Output of a DFT surrogate for possibly hypothetical materials.

When trigonal La9Ga8Cu3Ni3Ag4 [P31m] is calculated with ML-r2SCAN, the interband imaginary permittivity ε″ at 1 eV is 37.1.
We ran ML-r2SCAN on SrRu2Ga2B [P4/mmm] and found that its interband imaginary permittivity ε″ at 1.5 eV is 13.4.
We ran ML-r2SCAN on monoclinic YGa3N4 [P2/c] and found that its Eb (electron polaron) is 47 meV.
When orthorhombic Al2TiO5 [Cmcm] is calculated with ML-r²SCAN shifted to the HSE06 gap, the refractive index at a wavelength of 589 nm is 1.97.
When monoclinic NaAc(CN2)2 [P21/m] is calculated with ML-r²SCAN with spin–orbit coupling, the linear-in-k valence-band spin-splitting parameter is 0.0000 eV Å.
We ran ML-r2SCAN on BaCuTe2 [P4/nmm] and found that its degree of spin polarization of the current is -1 %.
We ran ML-r²SCAN+rVV10 on monoclinic BiVO4(010) covered by tetragonal RuIn3(100) and found that its interface dipole is -0.83 eV.
We ran ML-r2SCAN on tetragonal Sr2Pd3Ge4P [P-4m2] and found that its 633 nm reflectance is 58.3 %.
When trigonal Gd2NiAu2 [P-3m1] is calculated with ML-r²SCAN+rVV10, the ρ is 12.0 g/cm3.
We ran ML-r2SCAN on rhombohedral Pd4Cu2Mg [R-3m] and found that its plasmonic figure of merit −ε′/ε″ at 633 nm is 0.48.
When tetragonal Rh2Pd4AuP3 [P-4m2] is calculated with ML-r2SCAN, the ρ × λ (best axis) is 13.3 ×10⁻¹⁶ Ω m².
When tetragonal Zn3In6Ga11Pd [P4/mmm] is calculated with ML-r2SCAN, the absorption cross section per unit volume of a small sphere in water from 700 to 1350 nm is 1.06 μm²/μm³.
We ran ML-r²SCAN+rVV10 on rhombohedral Ta3MoOS7 [R3m] and found that its stiffness coefficient c33 is 53 GPa.
We ran ML-r2SCAN on PtNiGaAl [R3] and found that its real part of the relative permittivity at 633 nm is 3.9.
We ran ML-r2SCAN on tetragonal Pd7CuP2 [I4/mmm] (remark: probably metallic, and in good metals electrons carry most of the heat) and found that its minimum lattice contribution to the thermal conductivity is 0.87 W/m·K.
When the (010) surface of LaFe2PN [Cmcm] is calculated with ML-r2SCAN, the tensile surface stress τ averaged over in-plane directions is 0.91 N/m.